Estimates, from a fitted model

For each compound: ML-estimated lattice constant c [ångströms]; ML-estimated highest phonon frequency [cm⁻¹]; ML-estimated thermal conductivity [W m⁻¹ K⁻¹]; ML-estimated average atomic volume [Å³]; ML-estimated enthalpy of formation [eV/atom]
BaMnSi (P4/nmm, no. 129) is 7.63, 326, 3.22, 26.0, -0.38
Ti0.22B2W0.78 (P6/mmm, no. 191) is 5.03, 900, 42.1, 8.53, -0.44
LiGe3Pd (I4mm, no. 107) is 10.83, 298, 25.5, 17.42, -0.35
SnAs0.42Sb0.98O0.5 (P4/nmm, no. 129) is 13.15, 397, 1.75, 24.9, -0.48
SrTbAsO (P6_3mc, no. 186) is 14.46, 437, 2.51, 22.2, -2.49
Ba3P16Ir4 (I4/mmm) is 8.38, 499, 4.86, 19.87, -0.79
TbLiCu (P-62m) is 4.309, 303, 20.4, 20.6, -0.13
Te3SnMo3 (P63/m) is 5.90, 276, 1.71, 24.9, -0.25
Li2Mg (P6_3/mmc, no. 194) is 9.02, 341, 65, 21.6, -0.04
SmGaTe (P4/nmm, no. 129) is 9.26, 189, 8.1, 26.0, -1.20
Cs4Sr4I2F5 (P-42_1c, no. 114) is 13.29, 244, 0.64, 33.6, -2.49
Li3Al2Ge4 (P6_3/mmc, no. 194) is 9.03, 376, 4.00, 17.85, -0.28
Cs2WNb6Br15O3 (P-31c, no. 163) is 13.34, 579, 0.88, 26.5, -1.50
LiScSi2S6 (I4_1/acd, no. 142) is 16.60, 609, 1.88, 20.9, -1.30
K3Ta3Ge2O13 (P-62m, no. 189) is 7.09, 988, 1.91, 14.16, -2.62
SnH8I4O4 (P-421c) is 7.75, 2736, 1.20, 18.21, -0.84
La3CoPrSe7 (P6_3, no. 173) is 7.33, 238, 0.74, 25.4, -1.90
Hf2AgN (P6_3/mmc, no. 194) is 11.17, 499, 19.5, 15.56, -1.00
CsFe(MoS4)2 (P-3m1, no. 164) is 8.79, 514, 1.89, 25.9, -0.71
CaBe2P1.4As0.6 (P-3m1, no. 164) is 7.44, 538, 8.4, 16.69, -0.83
RbHfF6 (R-3, no. 148) is 9.48, 615, 2.27, 16.53, -3.60
Ca2As3Pb3O12F (P6_3/m, no. 176) is 7.25, 880, 1.16, 14.62, -1.98
Cd0.2Cu0.8Rh2O4 (I41/amd) is 10.56, 652, 6.0, 10.94, -0.93
BrLaSi (P-3m1) is 10.60, 391, 12.6, 26.7, -1.49
CaCu2As2 (I4/mmm) is 9.93, 222, 15.7, 17.73, -0.58
LuFe0.79Mn0.21O3 (P6_3cm, no. 185) is 12.27, 694, 4.78, 12.15, -2.87